Rough figures, taken from calculations and perturbed at random.

For Sb on Sn's site next to a vacancy of O in rutile SnO2 (P42/mnm), the binding energy (positive if they attract) (between neutral defects) at the approximate HSE06 level of theory is 1.0 eV.
According to approximate HSE06, the binding energy (positive if they attract) (between neutral defects) for the Zr$_\text{Y}$-Ca$_\text{Y}$ complex in bixbyite Y$_2$O$_3$ equals about 4.9 eV.
Method: approximate HSE06; property: binding energy (positive if they attract) (between neutral defects); structure: the O$_\text{i}$-Sn$_\text{Ge}$ complex in diamond-cubic Ge (Fd$\bar{3}$m, No. 227); value: about 0.03 eV.
For a system consisting of the P$_\text{N}$-F$_\text{N}$ complex in wurtzite GaN (P6$_3$mc, No. 186), the approximate HSE06 binding energy (positive if they attract) (between neutral defects) is 0.79 eV.
The approximate HSE06 binding energy (positive if they attract) (between neutral defects) for the Hf$_\text{Si}$-Hf$_\text{Si}$ complex in beta-Si$_3$N$_4$ is -0.26 eV.
The approximate HSE06 binding energy (positive if they attract) (between neutral defects) for the H$_\text{i}$-N$_\text{C}$ complex in 3C-SiC (F$\bar{4}$3m, No. 216) is about 0.89 eV.
Here the binding energy (positive if they attract) (between neutral defects) for the N$_\text{S}$-N$_\text{S}$ complex in 2H-WS$_2$ (P6$_3$/mmc, No. 194) is given by approximate HSE06 as about 0.0 eV.
Estimated binding energy (positive if they attract) (between neutral defects) for N on O's site next to interstitial H in Cu2O (Pn-3m) (approximate HSE06): 1.9 eV.
When the Ga$_\text{Sn}$-Al$_\text{Sn}$ complex in rutile SnO$_2$ (P4$_2$/mnm, No. 136) (remark: the host may rearrange around Al_Sn–Ga_Sn(0)) is treated with approximate HSE06, the binding energy (positive if they attract) (between neutral defects) is about 0.54 eV.
